According to ML-r²SCAN, Ca2Al3CrSe8 (space group R-3m) has an E(lowest non-FM order) − E(FM) of -2 meV per magnetic atom.